Q: What does ML-r2SCAN+rVV10 with HSE06 band edges give for Te(10-10) [P3121] contacted by MgB2(10-10) [P6/mmm] (remark: this method failed a lab check)?
A: The electron barrier is 0.4 eV.

Task: estimate the ML-r2SCAN+rVV10 with HSE06 band edges result for K3Sb(0001) [P63/mmc] contacted by Ta2N(0001) [P-31m] (remark: this method failed a lab check).
Answer: electron barrier -0.3 eV